# A fitted model's guesses for possibly hypothetical materials (not first-principles results)

At the ML-r2SCAN level, Ag5Au6Sb in Immm shows a ρ(300 K) of 13.0 μΩ·cm.
At the ML-r2SCAN level, Pd2Mg in Pnma, No. 62 shows a ρ(300 K) of 5.0 μΩ·cm.
At the ML-PBEsol level, Zr4CuSi in I422, No. 97 shows a ρ(300 K) of 93 μΩ·cm.
At the ML-r2SCAN level, Ti3TaPd in Imma, No. 74 shows a ρ(300 K) of 63 μΩ·cm.
According to ML-PBEsol+SOC, CrB-type ThCo has a ρ(300 K) of 18.7 μΩ·cm.
According to ML-r2SCAN, TbNb10Bi2B12 in C2, No. 5 has a ρ(300 K) of 33.1 μΩ·cm.
According to ML-PBEsol, Ca2MgSn2 in P4/mbm, No. 127 has a ρ(300 K) of 42.1 μΩ·cm.
At the ML-PBEsol level, scandium monoarsenide in Fm-3m, No. 225 shows a ρ(300 K) of 16.5 μΩ·cm.
According to ML-r2SCAN, Tb5Lu2NiS6 in Cccm, No. 66 has a ρ(300 K) of 53 μΩ·cm.
According to ML-r2SCAN, Ca3Al9Te3Pd4Pt2 in Cmcm, No. 63 has a ρ(300 K) of 34.1 μΩ·cm.
According to ML-r2SCAN, Cu8Se5S in P2/m has a ρ(300 K) of 81 μΩ·cm.
According to ML-PBEsol, CrV2CN2 in P3m1, No. 156 has a ρ(300 K) of 19.3 μΩ·cm.